Ir(001) on Ti-ended Ti5Si3(0001) (Mn5Si3 structure) was studied in ML-r2SCAN+rVV10 (remark: this method failed a lab check), where its ideal work of separation equals 5.52 J/m2. Within ML-r2SCAN+rVV10, Tl (0001) bonded to VB (101) (CrB structure) (remark: this method failed a lab check) is found to have an ideal work of separation of 1.67 J/m2. Ca (111) bonded to MoB2 (10−14) (rhombohedral MoB2 structure) was studied in ML-r2SCAN+rVV10 (remark: this method failed a lab check), where its ideal work of separation equals 2.61 J/m2. In (101) bonded to MgCO3 (10−14) (calcite structure) was studied in ML-r2SCAN+rVV10 (remark: this method failed a lab check), where its ideal work of separation equals 0.32 J/m2. Within ML-r2SCAN+rVV10, Pd (001) bonded to Sn-ended Zr2SnC (0001) (211 MAX structure) (remark: this method failed a lab check) is found to have an ideal work of separation of 3.98 J/m2. CoAl (110) bonded to K-ended KMgF3 (001) (cubic perovskite structure) was studied in ML-r2SCAN+rVV10 (remark: this method failed a lab check), where its ideal work of separation equals 0.27 J/m2. Tl (0001) bonded to La-ended La2SiO5 (010) (X1 oxyorthosilicate structure) was studied in ML-r2SCAN+rVV10 (remark: this method failed a lab check), where its ideal work of separation equals 0.51 J/m2. Within ML-r2SCAN+rVV10, In(101) on KCl(001) (rock salt structure) (remark: this method failed a lab check) is found to have an ideal work of separation of 0.25 J/m2. Sr (001) bonded to CaWO4 (001) (scheelite structure) was studied in ML-r2SCAN+rVV10 (remark: this method failed a lab check), where its ideal work of separation equals 0.89 J/m2. Ta (110) bonded to WB (110) (α-MoB structure) was studied in ML-r2SCAN+rVV10 (remark: this method failed a lab check), where its ideal work of separation equals 4.91 J/m2. Ni (001) bonded to NbB (111) (CrB structure) was studied in ML-r2SCAN+rVV10 (remark: this method failed a lab check), where its ideal work of separation equals 4.80 J/m2. V (110) bonded to AlF3 (10−10) (rhombohedral trifluoride structure) was studied in ML-r2SCAN+rVV10 (remark: this method failed a lab check), where its ideal work of separation equals 1.06 J/m2. Within ML-r2SCAN+rVV10, Al(001) on IrSi(010) (MnP structure) (remark: this method failed a lab check) is found to have an ideal work of separation of 3.27 J/m2. Within ML-r2SCAN+rVV10, Sr (111) bonded to MgWO4 (−111) (wolframite structure) (remark: this method failed a lab check) is found to have an ideal work of separation of 1.72 J/m2. Within ML-r2SCAN+rVV10, Cr(110) on Mo-ended Mo2B(001) (CuAl2 structure) (remark: this method failed a lab check) is found to have an ideal work of separation of 4.88 J/m2. Within ML-r2SCAN+rVV10, W(110) on TaSi2(11−21) (C40 structure) (remark: this method failed a lab check) is found to have an ideal work of separation of 4.78 J/m2. Within ML-r2SCAN+rVV10, Ga (010) bonded to NbC (001) (rock salt structure) (remark: this method failed a lab check) is found to have an ideal work of separation of 1.56 J/m2. Ta (110) bonded to Mg-ended KMgF3 (001) (cubic perovskite structure) was studied in ML-r2SCAN+rVV10 (remark: this method failed a lab check), where its ideal work of separation equals 0.62 J/m2. Sb (0001) bonded to Sn-ended CaSnO3 (010) (orthorhombic perovskite structure) was studied in ML-r2SCAN+rVV10 (remark: this method failed a lab check), where its ideal work of separation equals 0.57 J/m2. Pd (001) bonded to Ni2Si (100) (Co2Si structure) was studied in ML-r2SCAN+rVV10 (remark: this method failed a lab check), where its ideal work of separation equals 3.82 J/m2. Co(0001) on BaO(110) (rock salt structure) was studied in ML-r2SCAN+rVV10 (remark: this method failed a lab check), where its ideal work of separation equals 1.30 J/m2. Within ML-r2SCAN+rVV10, Re (0001) bonded to KBr (001) (rock salt structure) (remark: this method failed a lab check) is found to have an ideal work of separation of 0.47 J/m2. Within ML-r2SCAN+rVV10, Ta (110) bonded to TaN-ended TaN (11−21) (ε-TaN structure) (remark: this method failed a lab check) is found to have an ideal work of separation of 3.96 J/m2. Au (001) bonded to W2B (101) (CuAl2 structure) was studied in ML-r2SCAN+rVV10 (remark: this method failed a lab check), where its ideal work of separation equals 3.60 J/m2.